# Machine-learning estimates for possibly hypothetical materials (not first-principles results)

[ML-r2SCAN] Y5In2Ni in No. 140: Drude plasma energy (maximum over directions) = 2.10 eV
[ML-r2SCAN] Y2AuZn16 in R3m: Drude plasma energy (maximum over directions) = 4.09 eV
[ML-r2SCAN] HoZn2 in No. 139: Drude plasma energy (maximum over directions) = 5.49 eV
[ML-r2SCAN] Ta5ScB2 in No. 72: Drude plasma energy (maximum over directions) = 3.80 eV
[ML-r2SCAN] LaCa2Al9 in R-3m: Drude plasma energy (maximum over directions) = 4.15 eV
[ML-r2SCAN] Zr2Ta4Co2SnOs in No. 1: Drude plasma energy (maximum over directions) = 2.43 eV
[ML-r2SCAN] Sr2Al3Co12Ir15Pd5 in Ibam: Drude plasma energy (maximum over directions) = 3.41 eV
[ML-r2SCAN] IrAl5 in No. 71: Drude plasma energy (maximum over directions) = 5.39 eV
[ML-r2SCAN] NaPdPu2O6 in Cmmm: Drude plasma energy (maximum over directions) = 1.35 eV
[ML-r2SCAN] C2NiZn3 in P63/mmc: Drude plasma energy (maximum over directions) = 5.30 eV
[ML-r2SCAN] SmMgPd in No. 189: Drude plasma energy (maximum over directions) = 4.17 eV
[ML-r2SCAN] Yb7Mg13Fe3Ni4Pt5 in No. 47: Drude plasma energy (maximum over directions) = 2.63 eV
[ML-r2SCAN] dimolybdenum carbide in No. 166: Drude plasma energy (maximum over directions) = 6.62 eV
[ML-r2SCAN] Pr2Ni2Pd3Au3 in No. 65: Drude plasma energy (maximum over directions) = 3.72 eV
[ML-r2SCAN] LuScTe2 in R-3m: Drude plasma energy (maximum over directions) = 5.04 eV
[ML-r2SCAN] Mg5In6 in No. 2: Drude plasma energy (maximum over directions) = 7.26 eV
[ML-r2SCAN] Ca3Zr2Ga3 in No. 71: Drude plasma energy (maximum over directions) = 4.08 eV
[ML-r2SCAN] Cu5RhPt2 in No. 107: Drude plasma energy (maximum over directions) = 5.21 eV
[ML-r2SCAN] Ba8Sr2Au in No. 12: Drude plasma energy (maximum over directions) = 1.51 eV
[ML-r2SCAN+U] MnTeAsO6 in No. 163: Drude plasma energy (maximum over directions) = 1.16 eV
[ML-r2SCAN] Ta2NbMn9 in No. 156: Drude plasma energy (maximum over directions) = 1.28 eV
[ML-r2SCAN] Sc7Si2S2 in No. 44: Drude plasma energy (maximum over directions) = 2.05 eV
[ML-r2SCAN] Y2ReRh3 in No. 48: Drude plasma energy (maximum over directions) = 3.74 eV
[ML-r2SCAN] Pd8Sn2Te in No. 12: Drude plasma energy (maximum over directions) = 5.04 eV